Within an ML model of a dielectric-dependent hybrid + spin-orbit coupling, the NaSbO₃/YScₓIn₁₋ₓO₃ (x = 0.5) heterojunction on a (001) SrTiO₃ substrate (remark: this method failed a lab check) is found to have a hole barrier from the first layer into the second of -0.80 eV.
CaInO(AsO₄) (space group P2₁/c) was studied in ML-r²SCAN+U and HSE06, where its static dielectric constant equals 10.1.